Surrogate-model predictions

* MgCl2(0001) deposited on ε-GaSe(0001): estimated r2SCAN+rVV10 ideal work of separation 0.23 J/m²
* Pd7Se4(010) deposited on Li3As(10-11): estimated r2SCAN+rVV10 (remark: this method failed a lab check: work of separation) ideal work of separation 1.81 J/m²
* WC(10-10) deposited on tetragonal PbTiO3(210): estimated r2SCAN+rVV10 (remark: this method failed a lab check: work of separation) ideal work of separation 1.48 J/m²
* ZnPdF6(0001) deposited on CaPtF6(01-12): estimated r2SCAN+rVV10 ideal work of separation 0.32 J/m²
* Pd(100) deposited on HoHg(100): estimated r2SCAN+rVV10 ideal work of separation 4.49 J/m²
* La(111)/rock salt-structured VN(001): estimated r2SCAN+rVV10 (remark: this method has passed no lab check, and failed one on pairs that react) ideal work of separation 2.16 J/m²
* TaB2(10-11) deposited on YAg(110): estimated r2SCAN+rVV10 ideal work of separation 2.74 J/m²
* CuAu3(110) deposited on Ca3SiO(100): estimated r2SCAN+rVV10 (remark: this method failed a lab check: work of separation) ideal work of separation 2.47 J/m²
* Co2FeAl(110) deposited on Ag2ZnSnS4(001): estimated r2SCAN+rVV10 (remark: this method failed a lab check: work of separation) ideal work of separation 1.03 J/m²
* ZrN(100) deposited on TmTl(111): estimated r2SCAN+rVV10 ideal work of separation 1.71 J/m²
* Pbam Y4C5(110) on Cmcm TiSi2(001): estimated r2SCAN+rVV10 ideal work of separation 2.35 J/m²
* Cu3Sn(001) deposited on Li(100): estimated r2SCAN+rVV10 ideal work of separation 1.81 J/m²
* RuB2(110) deposited on Nb4AlC3(0001): estimated r2SCAN+rVV10 ideal work of separation 5.24 J/m²
* monoclinic MoO2(10-1) deposited on Pd(100): estimated r2SCAN+rVV10 ideal work of separation 1.74 J/m²
* Si(111) deposited on Ca4Bi2O(001): estimated r2SCAN+rVV10 ideal work of separation 1.2 J/m²
* C2/c Cu6Sn5(001) on R3m GeTe(11-20): estimated r2SCAN+rVV10 (remark: this method failed a lab check: work of separation) ideal work of separation 1.08 J/m²